Surrogate-model predictions

zinc-blende CdTe in F-43m, S on Te's site next to Zr on Cd's site / estimated HSE06 / association energy (S_{Te}[0] + Zr_{Cd}[+2] → (S_{Te}–Zr_{Cd})[+2], isolated defects minus complex) 0.02 eV
h-BN in P6₃/mmc, F atom occupying a N lattice site next to a F atom occupying a N lattice site (F_{N}–F_{N}) / surrogate HSE06 / association energy (F_{N}[+2] + F_{N}[+2] → (F_{N}–F_{N})[+4], isolated defects minus complex) -2.83 eV
β-Ga2O3 in C2/m, Sn on Ga's site next to interstitial Be / estimated HSE06 / association energy (n-type limit, EF = Ec, isolated defects minus complex) 0.29 eV
4H-SiC, Te atom occupying a C lattice site next to a F interstitial defect (Te_{C}–Fᵢ) / ML-estimated HSE06 / association energy (Te_{C}[+2] + Fᵢ[+1] → (Te_{C}–Fᵢ)[+3], isolated defects minus complex) -0.42 eV
α-Al2O3 in R-3c, Re on Al's site next to Si on O's site / ML-predicted HSE06 / association energy (Re_{Al}[0] + Si_{O}[-2] → (Re_{Al}–Si_{O})[-2], isolated defects minus complex) 1.84 eV
Hf1 O2 in Pca2₁, Fe atom occupying a Hf lattice site next to a Sr atom occupying a Hf lattice site (Fe_{Hf}–Sr_{Hf}) / ML-HSE06 / association energy (neutral pair from neutral constituents, isolated defects minus complex) 0.83 eV
alpha-GaN, C atom occupying a N lattice site next to a F atom occupying a N lattice site (C_{N}–F_{N}) / surrogate HSE06 / association energy (C_{N}[-1] + F_{N}[0] → (C_{N}–F_{N})[-1], isolated defects minus complex) 0.42 eV
zinc blende InP, Ti atom occupying an In lattice site next to a H interstitial defect (Ti_{In}–Hᵢ) / surrogate HSE06 / association energy (Ti_{In}[0] + Hᵢ[+1] + e⁻ → (Ti_{In}–Hᵢ)[0], isolated defects minus complex) 0.59 eV
zinc blende GaAs in F4̄3m, As antisite on the Ga site next to a Sc atom occupying a Ga lattice site (As_{Ga}–Sc_{Ga}) / surrogate HSE06 / association energy (neutral pair from neutral constituents, isolated defects minus complex) 0.12 eV
sphalerite ZnSe, S atom occupying a Se lattice site next to a Co interstitial defect (S_{Se}–Coᵢ) / ML-estimated HSE06 / association energy (S_{Se}[0] + Coᵢ[+1] → (S_{Se}–Coᵢ)[+1], isolated defects minus complex) 0.13 eV
sinoite (Si₂N₂O), La atom occupying a Si lattice site next to a N antisite on the Si site (La_{Si}–N_{Si}) / ML-HSE06 / association energy (La_{Si}[-1] + N_{Si}[+1] → (La_{Si}–N_{Si})[0], isolated defects minus complex) 2.06 eV
Ga1 In1 O4 Zn1 in P2/m, In vacancy next to a K interstitial defect (V_{In}–Kᵢ), modeled as an ordered alloy / ML-predicted HSE06 / association energy (n-type limit, EF = Ec, isolated defects minus complex) 2.58 eV